Values estimated by a neural network for known or invented materials (not first-principles results)

amorphous cobalt-yttrium-phosphorus (74 at.% Co, 8 at.% Y and 18 at.% P) by ML-r²SCAN (remark: a learned potential made the glass) → gravimetric density 7.58 g/cm³
Ga(010) on LiCl(001) (rock salt structure) by ML-r2SCAN+rVV10 with HSE06 band edges → φBn 4.37 eV
Hf2NbPd (space group P4/mmm) by ML-r²SCAN → shear modulus 45.0 GPa
amorphous Ti81N19 oxide by ML-r²SCAN (remark: a learned potential made the glass) → dielectric constant κ (static) 28.8
BaHfTa2O8 (space group C2/c) by ML-HSE → estimated E_gap 5.79 eV
TaB on 3C-SiC(110) by ML-r²SCAN → interfacial energy σ 2.96 J m⁻²
Zn3Si22Hg3As14 (space group P42/m) by ML-HSE06 with spin-orbit coupling where it matters, averaged at 300 K, over all directions → direction-averaged hole mass from HSE06 0.54 m_e
barium zirconate (110) on silicon carbide (100) (F-43m) by ML-r2SCAN+rVV10 with HSE06 band edges → VBM of BaZrO3 relative to SiC -2.28 eV
Hg0.25Mg0.75S0.0625Se0.9375–In0.5Al0.4375Ga0.0625P0.8125Sb0.1875 heterointerface, pseudomorphic on Zn0.1875Mg0.8125Se(110) by ML-HSE06 + SOC (remark: this method failed a lab check) → VBM of Hg0.25Mg0.75S0.0625Se0.9375 relative to In0.5Al0.4375Ga0.0625P0.8125Sb0.1875 -1.04 eV
Pnma LaFeO3(001) on Cmcm Gd3NbO7(111) by ML-r2SCAN+rVV10 with HSE06 band edges (remark: 4f levels left out) → VBM of LaFeO3 relative to Gd3NbO7 0.39 eV
KRb4Na3Cd4Br16 (space group Imm2), vacancy-mediated Rb self-diffusion, ion charge: 1, path: the easiest by ML-HSE06 on a learned potential's paths → activation barrier for hopping 0.64 eV
monolayer GaS on Zn(10-10) by ML-r2SCAN+rVV10 → unrelaxed work of separation W_sep 0.31 J m⁻²
vanadium dihydride–diamond (111) interface by ML-r²SCAN → interfacial energy σ 2.67 J m⁻²
lead (001)/tellurium dioxide (101) interface by ML-r2SCAN+rVV10 (remark: this method failed a lab check) → work of separation W_sep 0.35 J m⁻²
YBi5Ge3MoO18 (space group P1) by ML-r²SCAN → estimated E_gap 2.59 eV
β-AlGa0.75In0.25O3–β-Ga0.5Al1.5O3 heterointerface, pseudomorphic on β-Ga2O3(010) by an ML model of a dielectric-dependent hybrid + SOC (remark: this method failed a lab check) → VBM of β-AlIn0.25Ga0.75O3 relative to β-Al1.5Ga0.5O3 0.05 eV